At the ML-r2SCAN level, BaRu2GaC (Cmcm) shows a bulk modulus B of 101 GPa.
According to ML-r2SCAN, Ti₂₄N₃₁ (111) (C2/m) has a workfunction of 4.35 eV.
According to ML-HSE06, BaBO2(OH) (P21/c) has a predicted band gap of 6.13 eV.
At the ML-GW (G₀W₀@HSE06) level, La₃AgIn₂Se₈ (I4̄2d) shows a predicted band gap of 2.84 eV.